compound	symmetry	case	method	remark	result
orthorhombic V4Si2N	Pbam, orthorhombic	(201) facet	ML-GGA-PBEsol	-	E_surf 2.58 J m-2
HfSiO4 with a Lu3Zn metal gate	-	-	ML-r²SCAN	a learned potential made the glass	unrelaxed W_sep 3.21 J m-2
Fd-3m LaMg2(110) on F-43m ZnSe(110)	-	-	ML-r2SCAN+rVV10	this method failed a lab check	work of separation (WoS) 1.61 J m-2
orthorhombic LaTi8O7	Cmmm, orthorhombic	neutral O vacancy, O-rich conditions	ML-r²SCAN	-	defect formation enthalpy ΔH_f 5.75 eV
trigonal Cs3Ag2CuF9	P-3m1, trigonal	(01-12) facet	ML-RPBE	-	adsorption energy of atomic nitrogen at the GGA-RPBE level 3.06 eV
Ca5Nb4O15	C2/c	-	ML-r²SCAN	-	electron band mass 1.97 m_e
orthorhombic YMgTiN3	Pnma, orthorhombic	-	ML-r²SCAN	-	ε(0) 25.9
tetragonal Ba8Au5Ge	I-4, tetragonal	(102) facet	ML-r²SCAN	-	H adsorption energy (r2SCAN) -0.54 eV